Machine-learning estimates, not calculations

Task: estimate the ML-predicted DFT-HSE06 result for a complex of substitutional N on the O site and substitutional Ba on the Hf site in HfO<sub>2</sub> (space group Pca2<sub>1</sub>, orthorhombic).
Answer: binding energy (positive if they attract) (Ba_Hf(-2) + N_O(-1) → Ba_Hf–N_O(-3)) -0.7 eV

Q: What does ML-DFT-HSE06 give for a complex of substitutional Zn on the Zr site and substitutional Mg on the Zr site in monoclinic ZrO<sub>2</sub> (space group P2<sub>1</sub>/c, monoclinic)?
A: The binding energy (positive if they attract) (Mg_Zr(0) + Zn_Zr(-1) → Mg_Zr–Zn_Zr(-1)) is 1.14 eV.

Task: estimate the surrogate DFT-HSE06 result for a complex of interstitial Li and substitutional Cl on the C site in 4H-SiC.
Answer: binding energy (positive if they attract) (Cl_C(+1) + Li_i(+1) → Cl_C–Li_i(+2)) 0.86 eV

Q: What does estimated DFT-HSE06 give for a complex of a native Ga interstitial and N on the Ga site in GaN?
A: The binding energy (positive if they attract) (between neutral defects) is 5.45 eV.

Task: estimate the ML-predicted DFT-HSE06 result for a complex of substitutional F on the O site and substitutional Cd on the Al site in α-Al<sub>2</sub>O<sub>3</sub> (space group R-3c, rhombohedral).
Answer: binding energy (positive if they attract) (Cd_Al(+1) + F_O(+1) → Cd_Al–F_O(+2)) -0.06 eV

Q: What does surrogate DFT-HSE06 give for interstitial C next to interstitial Mn in diamond cubic Si (space group Fd-3m)?
A: The binding energy (positive if they attract) (C_i(0) + Mn_i(+1) → C_i–Mn_i(+1)) is 2.13 eV.

Task: estimate the ML-predicted DFT-HSE06 result for a complex of substitutional Zn on the B site and substitutional Ga on the B site in c-BN.
Answer: binding energy (positive if they attract) (Ga_B(0) + Zn_B(-1) → Ga_B–Zn_B(-1)) -0.28 eV

Q: What does ML-estimated DFT-HSE06 give for a complex of interstitial Mn and interstitial H in cubic diamond (C)?
A: The binding energy (positive if they attract) (between neutral defects) is 3.61 eV.

Q: What does estimated DFT-HSE06 give for a complex of substitutional Y on the Hf site and substitutional Ca on the Zr site in HfZrO<sub>4</sub> (space group Pc, monoclinic) (ordered mixed crystal)?
A: The binding energy (positive if they attract) (Ca_Zr(0) + Y_Hf(0) → Ca_Zr–Y_Hf(0)) is 0.6 eV.

Q: What does surrogate DFT-HSE06 give for a complex of interstitial Fe and interstitial Cu in β-Ga<sub>2</sub>O<sub>3</sub> (space group C2/m, monoclinic)?
A: The binding energy (positive if they attract) (Cu_i(+1) + Fe_i(+1) → Cu_i–Fe_i(+2)) is -0.14 eV.

Q: What does ML-DFT-HSE06 give for a complex of interstitial Li and substitutional P on the Al site in AlN?
A: The binding energy (positive if they attract) (Fermi level at the conduction band's bottom) is 2.2 eV.